Machine-learning estimates, not calculations

monoclinic HfO2, substitutional S impurity at the O site paired with a substitutional B impurity at the Hf site; ML-HSE06; binding energy (positive if they attract) (B_Hf(-3) + S_O(0) → B_Hf–S_O(-3)) 1.8 eV
θ-Al2O3 (C2/m), Mg on Al's site next to Se on O's site; estimated HSE06; binding energy (positive if they attract) (Mg_Al(0) + Se_O(+2) → Mg_Al–Se_O(+2)) 2 eV